Surrogate-model predictions

Compound  Method  Remark  Work of separation W_sep [J m⁻²]
SrTe(100) [Fm-3m] covered by SiGe(110) [F-43m]  surrogate r²SCAN+rVV10  -  0.5
Cu3Au(111) on B-ended NbB2(0001) (aluminium diboride structure)  surrogate r²SCAN+rVV10  this method has passed no lab check, and failed one on pairs that react  3.1
P63/mmc Tc(10-11) on Pmc21 ScAlN2(010) [wurtzite (10-10)]  surrogate r²SCAN+rVV10  this method failed a lab check: work of separation  3.1
TaO2(100) [P42/mnm] covered by Fe3Al2Si4(010) [Cmcm]  surrogate r²SCAN+rVV10  -  1.5
Ni3C(01-12) [R-3c] covered by Nb4O5(100) [P42/nmc]  surrogate r²SCAN+rVV10  -  4
ZrB12(111) [Fm-3m] covered by HfRu(111) [Pm-3m]  surrogate r²SCAN+rVV10  -  5.3
V(110) on Ta2C(01−12) (anti-CdI2 structure)  surrogate r²SCAN+rVV10  this method has passed no lab check, and failed one on pairs that react  4.6
Ga2Se3(010) [Cc] covered by AuSn4(010) [Ccce]  surrogate r²SCAN+rVV10  this method failed a lab check: work of separation  0.6
P6/mmm TiB2(10-12) on Pmmn CuTe(001)  surrogate r²SCAN+rVV10  -  1.6
Zr2InN(0001) [P63/mmc] covered by Rh(111) [Fm-3m]  surrogate r²SCAN+rVV10  -  5.9
BaO(100) [Fm-3m] covered by KMgF3(110) [Pm-3m]  surrogate r²SCAN+rVV10  -  0.4
Fm-3m ScS(100) on I4/m Ba2CaWO6(001)  surrogate r²SCAN+rVV10  this method failed a lab check: work of separation  1